These calculated values have been blurred a little, so none is exact

## GaN, nearest-neighbor Li_Ga–Be_Ga pair
approximate HSE results
remark: the host may rearrange around Be_Ga–Li_Ga(0)
pair binding energy for Be_Ga× + Li_Ga× → (Be_Ga-Li_Ga)× (positive if bound): 1.23 eV

## HfO2 [Pca21], Mg on Hf's site next to a vacancy of O
approximate HSE results
pair binding energy for Mg_Hf′′ + Vac_O× → (Mg_Hf-Vac_O)′′ (positive if bound): -0.14 eV

## β-Ga2O3 [C2/m], nearest-neighbor O_i–H_i pair
approximate HSE results
trap level Et − Ev (2+/1+): 1.21 eV

## Si, W_i migration, charge state +1, unpaired electrons: 1
approximate r²SCAN results
remark: If the spin changes on the way, to 3 unpaired electrons, the barrier in r2SCAN could be as low as 2.05 eV; If the spin changes on the way, to 3 unpaired electrons, the barrier in HSE06 could be as low as 1.92 eV
3D migration barrier: 2.44 eV

## HfZrO4 [Pc], Al on Zr's site next to a vacancy of O, an ordered alloy
approximate HSE results
trap level Et − Ev (2+/1+): 0.29 eV

## bixbyite Y2O3, nearest-neighbor N_O–N_O pair
approximate HSE results
trap level Et − Ev (1+/2-): 3.06 eV

## h-BN, nearest-neighbor Si_B–B_N pair
approximate HSE results
trap depth Ec − Et (1+/0): 3.26 eV

## MgO, nearest-neighbor Vac_O–Ti_Mg pair
approximate HSE results
remark: Ti_Mg–v_O(+4) may not be converged
pair binding energy for Ti_Mg•• + Vac_O•• → (Ti_Mg-Vac_O)•••• (positive if bound): -2.09 eV